Machine-learning estimates, not calculations

## m-HfO2, Cu on Hf's site next to S on O's site
surrogate HSE06 results
binding energy (positive if they attract) (Cu_Hf(-1) + S_O(+4) → Cu_Hf–S_O(+3)): 4.6 eV